ML estimates (not first-principles results):

ML-DFT (r2SCAN) gives GeNiTi4 (P42/mmc, No. 131) an elastic constant (C12) of 92 GPa.